ML estimates (not first-principles results).

We ran ML-r²SCAN+U on a MgB2O4(310) slab in Fd-3m, cubic (from the bulk band edges) and found that its IP is 7.73 eV.
We ran ML-r²SCAN+U+rVV10 on CaMg3Cu12O16 in P42/nmc, tetragonal (at T = 300 K) and found that its lattice thermal conductivity without isotope scattering is 8.7 W/(m K).
We ran ML-r2SCAN meta-GGA on Sc2PtAl8 in P4/mmm, tetragonal and found that its bulk elastic modulus is 104 GPa.
We ran ML-HSE06 with spin-orbit coupling where it matters, over all directions on HfGa4Ge3O14 in P21/c, monoclinic and found that its m_e* is 0.33 mₑ.
When an AgVO3(10-1) slab in C2/c, monoclinic is calculated with ML-r²SCAN+rVV10, the IP is 6.91 eV.
We ran ML-r²SCAN0 on Rb2SiF6 in P-3m1, trigonal (remark: without LO-TO splitting) and found that its maximum zone-center phonon frequency (no LO-TO splitting) is 742 cm-1.
We ran ML-HSE06 hybrid DFT on a substitutional Cr impurity at the Ga site (Cr_Ga) in BaGa2Si2O8 in C2/c, monoclinic (remark: further charges may be stable) and found that its (+/0) defect level above the top of the valence band is 2.96 eV.
We ran ML-HSE06 + spin-orbit coupling on In0.25Al0.625Ga0.125As0.0625Sb0.9375/In0.8125Al0.1875As on GaSb(110) (remark: this method failed a lab check) and found that its valence band discontinuity ΔE_v (positive if higher in the first layer) is 0.49 eV.
We ran an ML model of a learned potential on Ga6Si7Se74S13 glass and found that its ρ_mass is 3.70 g/cm^3.
When Pr2Ni3Zn5 in P4/mmm is calculated with ML-r2SCAN meta-GGA, the resistivity ρ at 300 K is 37.8 μΩ-cm.
We ran ML-r2SCAN meta-GGA on the crystalline Si3CaN4/hafnium oxide interface (remark: a learned potential made the glass) and found that its work of separation W_sep without relaxation is 2.78 J/m2.
When a substitutional Sn impurity at the Bi site (Sn_Bi) in Bi2S3 in P21/c, monoclinic is calculated with ML-HSE06 hybrid DFT (remark: further charges may be stable), the (+/0) defect level above the top of the valence band is 1.01 eV.
We ran ML-r²SCAN+rVV10 on I4/mmm Sr3Ti2O7(001) on Pnma PbBr2(101), fit 2 (remark: this method failed a lab check) and found that its W_sep is 0.43 J/m2.
When Pt3Sn(111) bonded to titanium nitride (110) (rock salt structure) is calculated with ML-r²SCAN+rVV10 (remark: this method failed a lab check), the W_sep is 3.07 J/m2.
We ran ML-r2SCAN meta-GGA on Mg2CrN3 in Cmc21, orthorhombic and found that its shear modulus G is 53 GPa.
We ran ML-r²SCAN+rVV10 on NaTl2ScI6 in R3, rhombohedral and found that its m_h* is 1.42 mₑ.